Task: estimate the ML-r2SCAN+rVV10 result for Pbam Y4C5(010) on P42/mmc PtS(100), fit 2 (remark: this method failed a lab check).
Answer: interfacial work of separation 3.16 J m-2

Task: estimate the ML-r2SCAN+rVV10 result for Er2AlPS5O2 [P-1].
Answer: hole effective mass m$_p$* 1.64 m₀

Task: estimate the ML-r²SCAN result for a Sb$_3$Bi/hafnium silicate stack (remark: a learned potential made the glass; this method failed a lab check).
Answer: effective work function 4.49 eV

Task: estimate the ML-r²SCAN result for RaGa$_2$BH$_9$ [I-4m2, no. 119].
Answer: incompressibility 17.0 GPa

Q: What does ML-HSE06, on the structure from r2SCAN+U+rVV10 give for K2MnCl4 [I4/mmm]?
A: The optical dielectric constant ε$_∞$ calculated with HSE06 is 2.61.

Q: What does ML-r2SCAN with HSE06 band edges give for an Ag-on-Na antisite in Na$_2$AgAsO$_4$ [C2/m, no. 12] (under the most favorable growth conditions for the defect) (remark: further charges may be stable)?
A: The ΔH$_f$ (E$_F$ = E$_{VBM}$ + E$_g$/2) is 0.17 eV.

Task: estimate the ML-r²SCAN result for intermetallic Sc$_3$MgCo$_{12}$ [P4/mmm, no. 123].
Answer: heat of formation -0.03 eV atom⁻¹

Task: estimate the ML-r2SCAN+rVV10 result for the potassium rubidium lanthanum sulfide K$_2$Rb$_2$La$_2$S$_5$ [P2$_1$, no. 4].
Answer: electron effective mass m* 1.05 m₀

Task: estimate the ML-r2SCAN with HSE06's shift result for non-crystalline aluminum boron lanthanum oxynitride (Al$_{0.59}$B$_{0.24}$La$_{0.17}$O$_{1.245}$N$_{0.17}$) (remark: a learned potential made the glass; this method failed a lab check).
Answer: predicted Tauc gap energy E$_T$ 5.52 eV

Q: What does ML-r2SCAN+rVV10 with HSE06 band edges give for tin(100) on rock salt-structured magnesium oxide (001)?
A: The n-type Schottky barrier height is 3.94 eV.

Q: What does ML-r2SCAN+rVV10 give for non-crystalline Hf$_{0.87}$Ta$_{0.07}$Zr$_{0.06}$O$_{2.04}$ (remark: a learned potential made the glass)?
A: The volumetric mass density is 9.21 g/cm3.

Task: estimate the ML model of a dielectric-dependent hybrid + SOC result for the strontium stannate–K$_x$Ag$_{1-x}$TaO$_3$ (x = 0.5) heterointerface, strained to SrTiO$_3$ (001) (remark: this method failed a lab check).
Answer: valence band lineup (SrSnO$_3$ measured from K$_{0.5}$Ag$_{0.5}$TaO$_3$) -0.91 eV

Task: estimate the ML-r2SCAN+rVV10 with HSE06 band edges result for molybdenum mononitride (10-10) on top of calcium sulfide (100) (remark: this method failed a lab check).
Answer: n-type Schottky barrier height 1.06 eV

Task: estimate the ML-HSE06 + SOC result for the In$_x$Ga$_{1-x}$P (x = 0.6875)–germanium heterointerface, strained to GaAs (001) (remark: this method failed a lab check).
Answer: conduction band lineup (Ge measured from In$_{0.6875}$Ga$_{0.3125}$P) -0.02 eV

Task: estimate the ML-r2SCAN+rVV10 result for non-crystalline Zn$_{0.57}$In$_{0.35}$Ge$_{0.08}$O$_{1.26}$ (remark: a learned potential made the glass).
Answer: volumetric mass density 6.03 g/cm3

Q: What does ML-r2SCAN+rVV10 give for the CsLiTe$_2$S(001) surface [C2/c, no. 15]?
A: The E$_{surf}$ is 0.24 J m-2.

Task: estimate the ML-r²SCAN result for intermetallic Zr$_4$NiZn$_5$ [P4/mmm, no. 123].
Answer: modulus of elasticity in shear 44.4 GPa

Q: What does ML-DD-RSH-CAM give for interstitial Li in monoclinic NdNbO$_4$ (remark: further charges may be stable; 4f levels left out)?
A: The charge-state transition level (0/+1) referenced to the VBM is 5.23 eV.

Q: What does ML-r²SCAN give for the lithium copper zirconium sulfide LiCuZrS$_3$ [Cmcm, no. 63] (remark: without LO-TO splitting)?
A: The highest phonon wavenumber at q = 0 (without LO–TO splitting) is 361 1/cm.

Q: What does ML-r2SCAN with HSE06's shift give for non-crystalline As$_{0.51}$Se$_{0.36}$In$_{0.08}$S$_{0.05}$ (remark: a learned potential made the glass; this method failed a lab check)?
A: The predicted Tauc gap energy E$_T$ is 1.24 eV.

Q: What does ML-r2SCAN+rVV10 give for non-crystalline Si$_{0.3}$Te$_{0.27}$Ge$_{0.22}$Se$_{0.21}$ (remark: a learned potential made the glass)?
A: The volumetric mass density is 4.26 g/cm3.

Task: estimate the ML-r²SCAN result for the (10-3) surface of Ca8TmBiO14 [P21] (remark: 4f levels left out).
Answer: ionization energy 4.45 eV

Task: estimate the ML-r²SCAN result for Hf$_8$C$_{11}$As$_5$ [P4mm, no. 99].
Answer: heat of formation -0.65 eV atom⁻¹

Q: What does ML-r2SCAN+rVV10 with HSE06 band edges give for aluminum phosphate (0001) on AlGaN$_2$(010) [wurtzite (10-10)]?
A: The valence band lineup (AlPO$_4$ measured from AlGaN$_2$) is -2.02 eV.

Q: What does ML-r2SCAN+rVV10 with HSE06 band edges give for yttrium oxyfluoride (0001) on hexagonal molybdenum ditelluride (0001), lattice match 2?
A: The valence band lineup (YOF measured from MoTe$_2$) is -2.41 eV.

Q: What does ML-HSE give for the potassium iron antimonide KFe$_{12}$Sb$_6$ [P-31m, no. 162]?
A: The predicted E$_g$ is 0.00 eV.

Q: What does ML-r2SCAN+rVV10 give for non-crystalline InGaSnO$_x$ (In:Ga:Sn = 49:41:10) (remark: a learned potential made the glass)?
A: The Young modulus is 114 GPa.

Q: What does ML-r2SCAN+rVV10 give for the lanthanum magnesium tin telluride La$_2$MgSnTe$_6$ [Pm, no. 6]?
A: The incompressibility is 41.2 GPa.

Q: What does ML-HSE06 + SOC give for GaAs0.625P0.375/Al0.1875Ga0.8125P0.875Sb0.125 on Al0.5Ga0.5As(110) (remark: this method failed a lab check)?
A: The conduction band lineup (Al$_{0.1875}$Ga$_{0.8125}$P$_{0.875}$Sb$_{0.125}$ measured from GaAs$_{0.625}$P$_{0.375}$) is 0.09 eV.

Q: What does ML-r2SCAN+rVV10 give for the silver zinc iron selenide AgZnFeSe$_3$ [I-42d, no. 122]?
A: The predicted E$_g$ is 0.72 eV.

Task: estimate the ML-r2SCAN+rVV10 result for monolayer ZrS2 on Ta(111).
Answer: work per unit area to rigidly separate the interface 2.98 J m-2

Q: What does ML-r²SCAN give for Na2BiSbAs2Se7 [P1]?
A: The high-frequency dielectric constant ε$_∞$ (r2SCAN) is 9.4.